Learned estimates of DFT results for materials that may not exist (not simulated directly):

We ran ML-DFT-r2SCAN on SrMg3In2Ag6 [P4/mmm] and found that its ω_p is 5.98 eV.

We ran ML-DFT-r2SCAN on Sr₄In₂Pt [R3̄m, rhombohedral] and found that its ω_p is 2.40 eV.

When Ni₆CuSb [P6̄m2, hexagonal] is calculated with ML-DFT-r2SCAN, the ω_p is 3.02 eV.

When HfMnGe₂ [Pbam, orthorhombic] is calculated with ML-DFT-r2SCAN, the ω_p is 1.92 eV.

When Ti3Pd [Pmm2] is calculated with ML-DFT-r2SCAN, the ω_p is 2.69 eV.

When Rb₂MnAg₂Te₄ [P3m1, trigonal] is calculated with ML-r2SCAN+rVV10, the ω_p is 1.93 eV.

We ran ML-DFT-r2SCAN on NiPtCuGa [F4̄3m, cubic] and found that its ω_p is 6.46 eV.

When ZrAgIn [P6₃mc, hexagonal] is calculated with ML-DFT-r2SCAN, the ω_p is 2.13 eV.

When Pd₂Sn [P6̄2m, hexagonal] is calculated with ML-r2SCAN, from the Fermi surface, the mean intraband plasma frequency is 4.98 eV.

When SrGa4Al2 [Immm] is calculated with ML-DFT-r2SCAN, the ω_p is 4.95 eV.

We ran ML-DFT-r2SCAN on Cu₅Zn₃ [Cmmm, orthorhombic] and found that its ω_p is 8.95 eV.

When YPt₄B [P6/mmm, hexagonal] is calculated with ML-DFT-r2SCAN, the ω_p is 4.41 eV.

When Sc₂V₂Cr₃GaTe₁₃ [R3, rhombohedral] is calculated with ML-r2SCAN+rVV10, the ω_p is 0.83 eV.

When HfTeSe [P3m1] is calculated with ML-r2SCAN+rVV10, the ω_p is 0.50 eV.

We ran ML-DFT-r2SCAN on Ba2Pd6SiAs [R-3m] and found that its ω_p is 2.80 eV.

We ran ML-DFT-r2SCAN on Ti₃Zn₂Ga [Cmmm, orthorhombic] and found that its ω_p is 3.90 eV.

We ran ML-DFT-r2SCAN on Fe₂Pd₃Pt₂ [C2/m, monoclinic] and found that its ω_p is 4.62 eV.

We ran ML-DFT-r2SCAN on Ti2Ta3Lu6 [Cmmm] and found that its ω_p is 2.49 eV.

We ran ML-DFT-r2SCAN on Ta2PdAu [P4/mmm] and found that its ω_p is 6.12 eV.

We ran ML-DFT-r2SCAN on YPdZnGe2 [I-4m2] and found that its ω_p is 4.44 eV.

When Al₂InSi₃Ag₃W₃ [P4/mmm, tetragonal] is calculated with ML-DFT-r2SCAN, the ω_p is 3.70 eV.

We ran ML-r2SCAN, from the Fermi surface on Mg₂Pd₂Cu [C2/c, monoclinic] and found that its mean intraband plasma frequency is 5.91 eV.

We ran ML-DFT-r2SCAN on Y4IrPd [P21/m] and found that its ω_p is 2.15 eV.

We ran ML-r2SCAN, from the Fermi surface on CeOsSi [P4/nmm, tetragonal] and found that its mean intraband plasma frequency is 2.43 eV.

We ran ML-r2SCAN+rVV10 on La₈Ni₂AgIrPt₂ [Imm2, orthorhombic] and found that its ω_p is 2.49 eV.

When Sr₆Ca₃Ti₃Al₇In₃ [P2₁/m, monoclinic] is calculated with ML-DFT-r2SCAN, the ω_p is 1.32 eV.

We ran ML-DFT-r2SCAN on Ti₃Co₄Cu [Immm, orthorhombic] and found that its ω_p is 3.13 eV.

We ran ML-DFT-r2SCAN on Ti₅Nb₁₀Fe₃Sb₉ [P6₃/mcm, hexagonal] and found that its ω_p is 1.63 eV.

We ran ML-DFT-r2SCAN on TaWO [P4₂/mmc, tetragonal] and found that its ω_p is 5.00 eV.

We ran ML-r2SCAN+rVV10 on Cs₂La₆Ga₃Cu₁₄Au₃ [I4̄3m, cubic] and found that its ω_p is 2.22 eV.

When MnNb4C2S4 [P2/m] is calculated with ML-DFT-r2SCAN, the ω_p is 3.04 eV.

We ran ML-DFT-r2SCAN on Ta₂Ni [I4/mcm, tetragonal] and found that its ω_p is 3.80 eV.